Rough figures, taken from calculations and perturbed at random

HfZrO4 in Pc, yttrium atom occupying a zirconium site beside titanium in place of one hafnium atom, an ordered alloy by approximate HSE06 (remark: the host may rearrange around Ti_Hf–Y_Zr(+1)) → +1/0 charge-state transition energy above the VBM 0.32 eV
Al2O3, +1 state of H on interstitial sites, corundum by approximate HSE06 → migration barrier (in all three dimensions) 0.64 eV